Machine-learning estimates, not calculations

compound; theory; remark; work of separation [J/m²]
Fd-3m Bi2Ir2O7(110) on R-3m RbHoO2(10-14); ML-estimated r²SCAN+rVV10; this method failed a lab check: work of separation; 1.4
GaN(0001)A [P6₃mc]/AgScO₂(0001) [R3̄m] stack; ML-estimated r²SCAN+rVV10; -; 1.9
Nb₃Si₂(100) [P4/mbm]/Mo₃Al₂C(100) [P4₁32] stack; ML-estimated r²SCAN+rVV10; -; 5.5
Ag(001)/Ti-terminated Ti₂GaC(0001) (211 MAX structure) interface; ML-estimated r²SCAN+rVV10; this method has passed no lab check, and failed one on pairs that react; 3.3
Cu₃VS₄(100) [P4̄3m]/K₂HgO₂(001) [I4/mmm] stack; ML-estimated r²SCAN+rVV10; -; 0.8
TbZn(111) [Pm3̄m]/TaC(100) [Fm3̄m] stack; ML-estimated r²SCAN+rVV10; -; 2.3
F-43m CuCl(110) on P2/c NiWO4(120); ML-estimated r²SCAN+rVV10; -; 0.4
TiSi₂(001) [Fddd]/HfS₂(0001) [P3̄m1] stack; ML-estimated r²SCAN+rVV10; this method failed a lab check: work of separation; 0.7
YCu₅(0001) [P6/mmm]/CuAl₂(110) [I4/mcm] stack; ML-estimated r²SCAN+rVV10; -; 3.5
P6/mmm YSi2(11-20) on Pm-3m Sr3BiN(110); ML-estimated r²SCAN+rVV10; this method failed a lab check: work of separation; 0.8
P6/mmm AlB2(0001) on I-42d MgSiAs2(100); ML-estimated r²SCAN+rVV10; this method failed a lab check: work of separation; 1.4
Nb₃Au(100) [Pm3̄n]/TiAlN₂(001) [P4/mmm] [rock salt (100)] stack; ML-estimated r²SCAN+rVV10; -; 3